Crystal, Symmetry, Theory, ν
Y2TaBi3PS7, C2/m, ML-r²SCAN+rVV10, 0.311
YCo2SiC, Cmcm, ML-r2SCAN, 0.265
SrAg2S2, I41/amd, ML-r2SCAN, 0.327
Au5Zn2Al, I4/mmm, ML-r2SCAN, 0.424
C14H11O4K, P-6, ML-r²SCAN+rVV10, 0.330
BaSnP2O8, P-3, ML-r2SCAN, 0.168
Ni5Pt, Pmmn, ML-r2SCAN, 0.316
Ba3As4Si4, Immm, ML-r2SCAN, 0.286
SrRh2Ga3, Cmcm, ML-r2SCAN, 0.314
MnHg2In4Pb2, P2/m, ML-r2SCAN, 0.382
MgRhGa, Pnma, ML-r2SCAN, 0.357
DyAsSe, Pnma, ML-r2SCAN, 0.225
Ag2W2O7, P-1, ML-r2SCAN, 0.347
MnPd6Cu5, Cmmm, ML-r2SCAN, 0.356
La4Hf4BN7O2, P-4m2, ML-r2SCAN, 0.255
La4PdRu7, R32, ML-r2SCAN, 0.429
La4Mg5Zr, P4/mmm, ML-r2SCAN, 0.264
YLaC, C2/m, ML-r2SCAN, 0.302
NbRh2Cu, P4/mmm, ML-r2SCAN, 0.310
BaSn2SbTe8, R-3m, ML-r²SCAN+rVV10, 0.359
YbSGe, Imm2, ML-r2SCAN, 0.233
Zn6In2N, P4/mmm, ML-r2SCAN, 0.374
La5Ag2Ir5, C2/m, ML-r2SCAN, 0.374
Sr2Zn4InGe3, P-4m2, ML-r2SCAN, 0.268